Neural-network predictions for materials that may not exist (not simulated directly).

ML-r2SCAN+rVV10 with HSE06 band edges predicts that P-6m2 GaSe(0001) on P42/mbc PdSe(100) has a barrier height for holes going from the film to the substrate of 0.1 eV.
ML-HSE06 predicts that Vac(Cu) in Ag2Cu4O4(SeO3) (P-1, #2) (remark: further charges may be stable) has a (0/1-) level relative to the valence band maximum of 0.6 eV.